Task: estimate the ML model of the study of a defect (r²SCAN, against HSE06's band edges) result for the gold interstitial in Al3FeO6 (space group Pna2_1, orthorhombic) (remark: further charges may be stable).
Answer: defect formation energy at mid-gap under the most favorable growth conditions 6.50 eV

Task: estimate the ML-r2SCAN result for SrAl2O4 (strontium aluminate) (space group P2_1/m, monoclinic) (absolute temperature 300 K).
Answer: isotope-pure lattice thermal conductivity (LTC) 14.2 W/mK

Q: What does ML-DD-RSH-CAM give for As on Si's site in Ca2TiSnSi2O10 (space group P-1) (remark: further charges may be stable)?
A: The (−/0) defect level above the top of the valence band is 5.81 eV.

Q: What does ML-r²SCAN+rVV10 with HSE06 band edges give for Ama2 Sr2SnS4(010) on P63/mmc BN(0001)?
A: The valence band discontinuity ΔE_v (positive if higher in the film) is 1.69 eV.

Q: What does ML-r2SCAN give for In2NbO5 (space group P1)?
A: The hole effective mass is 3.05 m_0.

Task: estimate the ML-HSE06 result for BiMgSrH (space group P4/nmm, tetragonal).
Answer: predicted E_g 1.22 eV

Q: What does ML-HSE06 with spin–orbit coupling give for the GaAs1−xPx (x = 0.4375)/AlxGa1−xP (x = 0.3125) heterojunction, (001) orientation, at the in-plane lattice constant of In0.25Ga0.75P (remark: this method failed a lab check)?
A: The conduction band discontinuity ΔE_c (positive if higher in the second layer) is -0.35 eV.

Task: estimate the ML-r2SCAN result for zinc oxide (10-10) with an ErPt3 overlayer.
Answer: interfacial energy -0.04 J/m²

Task: estimate the ML model of a dielectric-dependent hybrid with spin–orbit coupling result for KNbO3/Sr0.5Ca0.5Sn0.5Ti0.5O3 on SrZrO3(001) (remark: this method failed a lab check).
Answer: valence band discontinuity ΔE_v (positive if higher in the first layer) 0.57 eV

Q: What does ML-r2SCAN give for La2CoIr (space group I4132)?
A: The predicted E_g is 0.00 eV.

Q: What does ML-r2SCAN give for amorphous La80Al10Si10 oxynitride with 20% N (remark: a learned potential made the glass)?
A: The low-frequency dielectric constant is 24.9.

Q: What does ML-r²SCAN with hybrid band edges give for Tm0.6Zn0.4O1.3 on a gallium nitride substrate (remark: a learned potential made the glass; this method failed a lab check; 4f levels left out)?
A: The electron tunneling barrier is 0.59 eV.

Task: estimate the ML model of a learned potential result for amorphous Si66Sr20Ta14 oxynitride with 27% N.
Answer: mass density 3.82 g/cm3

Q: What does ML-r2SCAN give for ThUSn2Te8 (space group Aea2)?
A: The compression modulus is 20.5 GPa.

Task: estimate the ML-r²SCAN+rVV10 with HSE06 band edges result for P6_3mc gallium nitride (0001)A covered by Pm-3m TmIn3(111) (remark: this method failed a lab check; 4f levels left out).
Answer: n-SBH 1.24 eV

Q: What does ML-r2SCAN give for YSrBaSbO6 (space group F-43m, cubic)?
A: The shear modulus is 82 GPa.

Task: estimate the ML-r²SCAN+rVV10 result for amorphous indium tantalum boron oxide (In0.6Ta0.35B0.05O1.85) (remark: a learned potential made the glass).
Answer: modulus of elasticity in tension 101 GPa

Task: estimate the ML-r²SCAN with HSE06's shift result for amorphous zirconium tantalum oxide (Zr0.74Ta0.26O2.13) (remark: a learned potential made the glass; this method failed a lab check).
Answer: predicted optical band gap (Tauc) 4.87 eV

Q: What does ML-r2SCAN give for Au9In3Ca2Sr2 (space group Amm2, orthorhombic)?
A: The Drude plasma frequency is 4.08 eV.

Task: estimate the ML-HSE06 result for AgIn2NbS6 (space group C2/c).
Answer: predicted E_g 1.25 eV

Q: What does ML-r²SCAN+rVV10 give for gold(110)/ML WSSe (S side down)?
A: The unrelaxed work of adhesion is 0.76 J/m².

Task: estimate the ML-r2SCAN result for amorphous Pb46Nb29Te19Si6 oxide (remark: a learned potential made the glass).
Answer: low-frequency dielectric constant 21.7

Q: What does ML-r²SCAN+U give for Fe2O13N4 (space group Fdd2, orthorhombic) (remark: without LO-TO splitting)?
A: The maximum zone-center phonon frequency (no LO-TO splitting) is 1692 1/cm.

Task: estimate the ML-r2SCAN result for a dilute Al solute in Pt (space group Fm-3m).
Answer: dissolution energy from the elemental solute -2.96 eV

Q: What does ML-r²SCAN+rVV10 with HSE06 band edges give for P63/mmc Cr2AlC(0001) on I-42d CuGaS2(110) (remark: this method failed a lab check)?
A: The n-SBH is 0.68 eV.

Task: estimate the ML-r²SCAN+rVV10 result for InBiSb14Te24 (space group Cm, monoclinic).
Answer: shear modulus 17.3 GPa

Q: What does ML-r²SCANh give for Cu2Ca2S3 (space group P6_3/mmc, hexagonal)?
A: The predicted E_g is 2.27 eV.

Q: What does ML-HSE06 give for a zinc-on-hafnium substitution in TiHfBa2O6 (space group P4mm, tetragonal) (remark: further charges may be stable)?
A: The (−/0) defect level above the top of the valence band is 0.41 eV.

Q: What does ML-r2SCAN give for NaC2O3As2H3 (space group P2_1/m, monoclinic)?
A: The hole effective mass is 1.32 m_0.

Q: What does ML-PBEsol give for RuCoAl10La (space group Cmcm, orthorhombic)?
A: The electrical resistivity at 300 K is 31.5 micro-ohm cm.

Task: estimate the ML-r²SCAN, quasi-harmonic to first order result for PtSiP (space group P2_1, monoclinic).
Answer: average linear CTE at 300 K (r2SCAN) 5.4 ppm/°C

Q: What does an ML model of a learned potential give for amorphous aluminum silicon scandium oxide (Al0.51Si0.41Sc0.08O1.705)?
A: The mass density is 2.63 g/cm3.